According to ML-r²SCAN+rVV10, CsCo$_7$H$_{22}$IF$_{43}$ [Im$\bar{3}$, No. 204] has a mass density of 3.10 g/cc. According to ML-hybrid DFT (HSE06), MnHfV$_2$O$_6$ [P1, No. 1] has a mass density of 6.58 g/cc.